Machine-learning estimates, not calculations

ML-predicted HSE06 predicts that an extra Cu atom between lattice sites with the Cu_Hf substitutional defect as its nearest neighbour in polar orthorhombic HfO2 (remark: shallow levels aren't counted) has a thermodynamic charge transition level (+2/+1) from the valence band of 0.81 eV.
ML-estimated HSE06 gives substitutional Hf on the Mg site as a nearest neighbour of P substituting for Mg in rock-salt MgO (remark: shallow levels aren't counted) a thermodynamic +5/+3 level above the valence band of 2.1 eV.
ML-estimated HSE06 predicts that the 1NN complex of P at a site normally held by Hf with N on the O sublattice in HfZrO4 in Pc (an ordered alloy) (remark: shallow levels aren't counted) has a E(0/-2) − E_VBM of 4.59 eV.
ML-predicted HSE06 predicts that interstitial Cu next to interstitial O in β-Ga2O3 (remark: shallow levels aren't counted) has a ε(+2/+1) measured down from the conduction band edge of 2.35 eV.
ML-estimated HSE06 predicts that a vacancy left by a missing S atom next to As substituting for Mo in bulk 2H-MoS2 (remark: shallow levels aren't counted) has an energy of the -1/-2 transition above the valence band top of 1.43 eV.
surrogate HSE06 predicts that As on Al's site next to Ga on Al's site in wurtzite AlN in P63mc has a pair binding energy at total charge -2 of 0.09 eV.
ML-estimated HSE06 gives the Li_Al-Sc_Al pair in zinc-blende AlAs an energy released by the reaction Li_Al(-1) + Sc_Al(0) → Li_Al–Sc_Al(-1) of 0.08 eV.
estimated HSE06 predicts that the first-neighbour pair formed by Se occupying one O site and Hf on the La sublattice in hexagonal La2O3 in P-3m1 has a binding energy associated with Hf_La(+1) + Se_O(+2) → Hf_La–Se_O(+3) of 0.52 eV.
ML-estimated HSE06 gives the nearest-neighbour pair of F at an interstitial site and Mo on the Al sublattice in α-Al2O3 (remark: shallow levels aren't counted) a 0/-1 ionization level above the VBM of 4.93 eV.
ML-HSE06 predicts that Ge on the C site paired with substitutional Zn on the C sublattice in 4H-SiC (remark: shallow levels aren't counted) has an energy of the +1/0 transition below the conduction band bottom of 2.42 eV.
surrogate HSE06 gives a nearest-neighbor pair of a Li atom at an interstitial site and interstitial Co in zinc-blende GaAs in F-43m a neutral binding energy of -0.05 eV.
ML-HSE06 predicts that the Se_O-Zn_In complex in bixbyite In2O3 has a stabilization energy of the pair in Se_O(+4) + Zn_In(+1) → Se_O–Zn_In(+5) of 3.64 eV.